{"formula": "a-In0.58Al0.29Sn0.13O1.565", "xc": "ML-DFT-r2SCAN", "remark": "a learned potential made the glass", "zero-frequency dielectric constant": 14}
{"formula": "AlAs0.125Sb0.875/InAs0.875Sb0.125 on GaSb(110)", "xc": "ML-HSE06 with spin–orbit coupling", "remark": "this method failed a lab check", "conduction band offset Ec(InAs0.875Sb0.125) − Ec(AlAs0.125Sb0.875) [eV]": -1.4}